Machine-learning estimates

When C2H7IN6 [No. 33] is calculated with ML-HSE06, the estimated bandgap is 4.58 eV. When intermetallic Ir3Au2Sn2 [No. 12] is calculated with ML-HSE06, the estimated bandgap is 0.00 eV.